Estimated by a model fitted to DFT

estimated r2SCAN+rVV10 run on P63/mmc Ho(0001) on Fm-3m VN(100) finished: ideal work of separation = 2.9 J m-2
estimated r2SCAN+rVV10 run on Ni3N(10-11) on top of AlB2(10-11) finished: ideal work of separation = 4.64 J m-2
estimated r2SCAN+rVV10 run on TiIr3(100) on top of V2MoO8(010) (remark: this method failed a lab check: work of separation) finished: ideal work of separation = 3.76 J m-2
estimated r2SCAN+rVV10 run on Fm-3m K2S(110) on F-43m YPtSb(110) finished: ideal work of separation = 0.74 J m-2
estimated r2SCAN+rVV10 run on YCo5(0001) on top of TaB2(0001) finished: ideal work of separation = 5.08 J m-2
estimated r2SCAN+rVV10 run on PbS(100) on top of GaSb(100) finished: ideal work of separation = 0.72 J m-2
estimated r2SCAN+rVV10 run on Tm(0001) on top of Ti2O(01-11) finished: ideal work of separation = 2.71 J m-2
estimated r2SCAN+rVV10 run on Pnma PtSi(100) on P42/mnm TaO2(110) finished: ideal work of separation = 1.71 J m-2